# Output of a DFT surrogate for materials that may not exist

ML-RPBE gives the (011) surface of FeP (Pnma) an E<sub>ad</sub> of H using RPBE of -0.16 eV.

ML-r2SCAN with HSE06 band edges predicts that C on O's site in CsSc3O5 (P21/m) (in the growth that favours it most) (remark: further charges may be stable) has a defect formation energy at mid-gap of 3.51 eV.

ML-r²SCAN predicts that Ag<sub>2</sub>ScLaS<sub>4</sub> (I-4, tetragonal) (at 300 K) has a lattice thermal conductivity without isotope scattering of 0.53 W/(m K).

ML-r²SCAN predicts that ScZrAuZn (Pmm2, orthorhombic) has a free-carrier plasma frequency of 3.24 eV.